{"formula": "monoclinic Ti3Mo2AlSn3 intermetallic", "sg": "Cm, monoclinic", "xc": "ML-DFT (r2SCAN)", "bulk elastic modulus [GPa]": 133}
{"formula": "Zr3NbMo4N8", "sg": "Pm", "xc": "ML-DFT (r2SCAN)", "bulk elastic modulus [GPa]": 302}